Predictions of a model fitted to DFT for known or invented materials (not calculations)

Within ML-HSE06 + SOC, the indium arsenide/Cd₀.₃₇₅Mg₀.₆₂₅S₀.₆₂₅Se₀.₁₂₅Te₀.₂₅ heterojunction, pseudomorphic on InAs(001) (remark: this method failed a lab check) is found to have a barrier height for holes going from InAs to Cd₀.₃₇₅Mg₀.₆₂₅S₀.₆₂₅Se₀.₁₂₅Te₀.₂₅ of 0.9 eV.

Within ML-HSE06 + SOC, the InGaP (56.25% In)/GeSn (12.5% Sn) heterojunction, pseudomorphic on GaAs₀.₁₈₇₅P₀.₈₁₂₅(001) (remark: this method failed a lab check) is found to have a barrier height for holes going from In₀.₅₆₂₅Ga₀.₄₃₇₅P to Ge₀.₈₇₅Sn₀.₁₂₅ of -1.3 eV.

Within ML-HSE06 + SOC, InAs0.75P0.25/In0.375Al0.625Sb0.25P0.75 on In0.125Al0.875As(001) (remark: this method failed a lab check) is found to have a barrier height for holes going from InAs₀.₇₅P₀.₂₅ to In₀.₃₇₅Al₀.₆₂₅Sb₀.₂₅P₀.₇₅ of 0.4 eV.

Within ML-HSE06 + SOC, the GaAsSb (6.25% Sb)/In₀.₁₈₇₅Al₀.₁₈₇₅Ga₀.₆₂₅As heterojunction, pseudomorphic on GaAs(110) (remark: this method failed a lab check) is found to have a barrier height for holes going from GaAs₀.₉₃₇₅Sb₀.₀₆₂₅ to In₀.₁₈₇₅Al₀.₁₈₇₅Ga₀.₆₂₅As of 0.1 eV.